Output of a DFT surrogate for known or invented materials (not calculations).

compound & symmetry & case & functional & remark & result \\
\hline
RbH2PO4 & I-42d & - & ML-r²SCAN & - & mh 14.1 m_e \\
Cu3 Ge1 S5 Ta1 & P1, triclinic & at 300 K & ML-r²SCAN & - & lattice thermal conductivity κ_pure of isotopically pure material 1.73 W/(m K) \\
Hg1 Te2 Zn1 & Cm, monoclinic & at 300 K & ML-r²SCAN+rVV10 & - & lattice thermal conductivity κ_pure of isotopically pure material 1.00 W/(m K) \\
KHF2 (potassium bifluoride) & I4/mcm, tetragonal & Cu_i & ML-HSE & further charges may be stable & transition level ε(+1/0) measured from the VBM 7.55 eV \\
MgAl5S8 & F-43m & neutral S vacancy, S-rich & ML-r²SCAN+rVV10 & - & formation energy E_f 2.94 eV \\
Br6 Li1 Mo1 Tl2 & P31c, trigonal & - & ML-r²SCAN+U+rVV10 & - & mh 2.33 m_e \\
Ca2PtWO6 & C2/m & - & ML-r²SCAN & - & electron effective mass 0.98 m_e \\
Be1 La3 S7 Sb1 & P63, hexagonal & P_La, in the growth that favours it most & ML-r²SCAN+rVV10 with HSE06 band edges & further charges may be stable & formation energy (EF = Eg/2) 1.51 eV \\
P-3m1 La2O3(0001) on P4/nmm BiOBr(001) & - & - & ML-r²SCAN+rVV10 with HSE06 band edges & - & valence-band edge of La2O3 above that of BiOBr 1.59 eV \\
MgZn4Pt & Cmmm & - & ML-r²SCAN, from the Fermi surface & - & ⟨ωp⟩ 6.72 eV \\
Cl4 K1 Li1 Zn1 & P2/m, monoclinic & - & ML-HSE & - & estimated bandgap 6.01 eV \\
amorphous SiO2/HfO2 stack with an oxide layer whose cations are 50% tantalum and 50% zirconium & - & - & ML-r²SCAN & a learned potential made the glass; this method failed a lab check; the HfO2 is largely crystalline & Vth shift -0.115 V \\
B2 O6 Sr1 Te1 & R-3, rhombohedral & N_Te & ML-DD-RSH-CAM & further charges may be stable & transition level ε(0/-1) measured from the VBM 2.19 eV \\
Fe3 Mn2 Ru3 & Immm, orthorhombic & - & ML-r²SCAN, quasi-harmonic to first order & - & r2SCAN-calculated average linear thermal expansivity at T = 300 K 9.3 ppm/K \\
SrMgSbF & P4/nmm & Fe on Mg's site, in the growth that favours it most & ML-r²SCAN with HSE06 band edges & further charges may be stable & formation energy (EF = Eg/2) 0.65 eV \\
B4 F3 I1 O6 Pb2 & P-62c, hexagonal & - & ML-HSE & - & estimated bandgap 4.69 eV \\
Ga4 O5 & Pc, monoclinic & - & ML-r²SCAN & - & electron effective mass 0.74 m_e \\
AlAs1−xSbx (x = 0.375)/InxAl1−xAs (x = 0.625) heterojunction grown on InP(110) & - & - & ML-HSE06 + SOC & this method failed a lab check & valence-band edge of AlAs0.625Sb0.375 above that of In0.625Al0.375As 0.08 eV \\
K1 Lu1 O2 & P63/mmc, hexagonal & - & ML-r²SCAN+U & - & shear modulus 58 GPa \\
As32 Be16 Cr1 Ge8 Sn7 & P-4, tetragonal & - & ML-r²SCAN & - & estimated bandgap 0.39 eV \\
Ge1 Na1 Rb1 S1 Se2 & C2/m, monoclinic & - & ML-r²SCAN+rVV10 & - & mh 1.64 m_e \\
Ag1 Al4 In1 Te8 & C2, monoclinic & at 300 K & ML-r²SCAN+rVV10 & - & lattice thermal conductivity κ_pure of isotopically pure material 2.47 W/(m K) \\
Ir3GaY2 & P4/mmm & - & ML-r²SCAN & - & plasma frequency 3.82 eV \\
C2 Ge1 Ir1 Ti4 & P-6m2, hexagonal & - & ML-r²SCAN & - & incompressibility 198 GPa \\
Mn2 O8 Si3 & P21, monoclinic & - & ML-r²SCAN+U & - & incompressibility 83 GPa \\
GaNb3N6 & P-3m1 & - & ML-r²SCAN & - & formation energy from the elements -0.73 eV per atom \\
GaN(000-1) with a RuZn3 overlayer & - & - & ML-r²SCAN with HSE06 band edges & this method failed a lab check & n-type Schottky barrier 1.70 eV \\
Cu1 Mn2 Na1 O12 Te2 & P42nm, tetragonal & - & ML-r²SCAN+U & - & estimated bandgap 0.20 eV \\
GaS & P63/mmc & N on S's site, in the growth that favours it most & ML-r²SCAN+rVV10 with HSE06 band edges & further charges may be stable & formation energy (EF = Eg/2) 1.54 eV \\
Ga1 Pd3 Si4 Sr2 & P-4m2, tetragonal & (112)-oriented surface & ML-r²SCAN & - & surface energy σ 0.97 J/m² \\
Ge1 U3 & Pm-3m, cubic & - & ML-GGA-PBEsol & - & incompressibility 150 GPa \\
monolayer WS2 on Bi(0001) & - & - & ML-r²SCAN+rVV10 & - & unrelaxed separation energy per unit area 0.28 J/m² \\